| crystal | method | valence offset (film less substrate) [eV] |
|---|---|---|
| SnO(001) (P4/nmm) on a LaN(100) (Fm-3m) substrate | ML-r2SCAN+rVV10 with HSE06 band edges | 0.01 |